Estimated by a model fitted to DFT

Task: estimate the ML-predicted r2SCAN result for the Be interstitial in charge state 0 in 4H-SiC.
Answer: hopping barrier for long-range diffusion 1.74 eV

Q: What does estimated HSE06 give for Co_int carrying total charge +1 in zinc-blende AlAs?
A: The migration enthalpy is 0.66 eV.